amorphous Al77Cu23 oxynitride with 20% N by ML-r2SCAN+rVV10 (remark: a learned potential made the glass) -> formation energy -2.48 eV/atom
amorphous Zn71Sn20Mg9 oxide by ML-r2SCAN+rVV10 (remark: a learned potential made the glass) -> formation energy -1.72 eV/atom
amorphous Co67P27Cr6 by ML-r2SCAN (remark: a learned potential made the glass) -> formation energy -0.18 eV/atom
amorphous Ti0.71P0.16Ta0.13O2.15 by ML-r2SCAN+rVV10 (remark: a learned potential made the glass) -> formation energy -3.11 eV/atom
amorphous In0.61Zn0.28Zr0.11O1.42 by ML-r2SCAN+rVV10 (remark: a learned potential made the glass) -> formation energy -1.96 eV/atom
amorphous Si93O7 at 2.107 g/cm³ by ML-r2SCAN+rVV10 (remark: a learned potential made the glass) -> formation energy 0.00 eV/atom
amorphous silicon yttrium oxynitride (Si0.77Y0.23O1.084N0.534) by ML-r2SCAN+rVV10 (remark: a learned potential made the glass) -> formation energy -2.49 eV/atom
Co0.61B0.29Mo0.1 glass by ML-r2SCAN (remark: a learned potential made the glass) -> formation energy 0.01 eV/atom
amorphous aluminum silicon oxynitride (Al0.62Si0.38O1.314N0.25) by ML-r2SCAN+rVV10 (remark: a learned potential made the glass) -> formation energy -2.76 eV/atom
amorphous B0.74Na0.14P0.12O1.48 by ML-r2SCAN+rVV10 (remark: a learned potential made the glass) -> formation energy -2.49 eV/atom
amorphous Te0.73Ge0.23In0.04 by ML-r2SCAN+rVV10 (remark: a learned potential made the glass) -> formation energy 0.04 eV/atom
amorphous Si0.7C0.18O0.12 (2.358 g/cc) by ML-r2SCAN+rVV10 (remark: a learned potential made the glass) -> formation energy -0.22 eV/atom